Values estimated by a neural network for known or invented materials (not calculations).

compound, space group, functional, hole density of states mass [m_e]
monoclinic TlLaGeS4, P21, ML-r2SCAN+rVV10, 2.07
In2Ir2S2BrCl3, Cm, ML-r2SCAN+rVV10, 2.13
monoclinic RhAsSe, P21, ML-r²SCAN, 1.05
rhombohedral B2H4Se, R-3m, ML-r²SCAN, 3.77
monoclinic Cr2V2O7, C2/m, ML-r2SCAN+U, 4.5
Be2Br3Cl, Cm, ML-r2SCAN+rVV10, 5.4
tetragonal yttrium oxytungstate (Y2WO6), P42/mnm, ML-r²SCAN, 2.75
triclinic Rb2Ni5Ir2OF17, P1, ML-r2SCAN+U, 9.7